Formula	Symmetry	Functional	Direct-transition absorption onset at α = 1 × 10⁴ cm⁻¹ [eV]
C₁₈H₂₆Cl₂O₁₀P₂	P1̄, no. 2	ML-r2SCAN+rVV10 shifted to the HSE06 gap	4.46
ZnCdHg₂TeI₆	I4/mmm, no. 139	ML-r2SCAN+rVV10 shifted to the HSE06 gap	2.41
ordered Ba₁.₅Sr₁.₅I₂O₂	P4̄, no. 81	ML-r2SCAN shifted to the HSE06 gap+SOC	4.37
Dy₂Te₄SO₁₄	P1̄, no. 2	ML-r2SCAN shifted to the HSE06 gap	5.06
Cs₂Ce(NO₃)₆	P2₁/c, no. 14	ML-r2SCAN shifted to the HSE06 gap	3.50
NaHgF₃	Cmcm, no. 63	ML-r2SCAN shifted to the HSE06 gap	4.35
Hg(NpO₃)₂	P1, no. 1	ML-r2SCAN+rVV10 shifted to the HSE06 gap	2.90
BaCaZr2O6	Imm2	ML-r2SCAN shifted to the HSE06 gap	5.34
LiLaSbH	P4/nmm	ML-r2SCAN shifted to the HSE06 gap	0.96
SrCd(CO₃)₂	R3̄, no. 148	ML-r2SCAN shifted to the HSE06 gap	6.39
RbHTeO₄	P1, no. 1	ML-r2SCAN shifted to the HSE06 gap	4.87
Ba4CoNbO8	Cmmm	ML-r2SCAN+U shifted to the HSE06 gap	3.28
MgAsP	Cc, no. 9	ML-r2SCAN shifted to the HSE06 gap	1.81
Rb₂NaInO₃	Cmme, no. 67	ML-r2SCAN shifted to the HSE06 gap	3.46
Tl3SnF7	Cm	ML-r2SCAN shifted to the HSE06 gap	4.52
B₂OS₂	P3̄m1, no. 164	ML-r2SCAN+U shifted to the HSE06 gap	4.84